Approximate values: calculated results with some random noise added.

For the ΦBp of NbPt2 on top of ZnSe(001) (remark: this method failed its lab check), approximate r2SCAN with HSE06 band edges yields about 0.64 eV.
The approximate r2SCAN with hybrid band edges functional places the hole injection barrier for the 4H-SiC/a-Al0.9P0.1O1.6 interface (remark: a learned potential made the glass) at 3.44 eV.
Turning to Mo2B on Ge(001) (remark: this method failed its lab check), the approximate r2SCAN with HSE06 band edges ΦBp amounts to 0.08 eV.
For reference, the approximate r2SCAN with HSE06 band edges ΦBp for VRh on top of β-Ga2O3(-201) (remark: this method failed its lab check) is about 4.60 eV.
As for HfZn2 on top of Si(110) (remark: this method failed its lab check), the ΦBp with approximate r2SCAN with HSE06 band edges comes out at 0.47 eV.
Next is W3Hf on top of a-SiO2 (remark: a learned potential made the glass; doubtful), where approximate r2SCAN with HSE06 band edges puts the ΦBp at 5.36 eV.
Next is HfN on top of 3C-SiC(001) (remark: this method failed its lab check), where approximate r2SCAN with HSE06 band edges puts the ΦBp at about 1.64 eV.
The approximate r2SCAN with HSE06 band edges functional places the ΦBp for Cu2As on top of GaAs(110) (remark: this method failed its lab check) at about 0.80 eV.
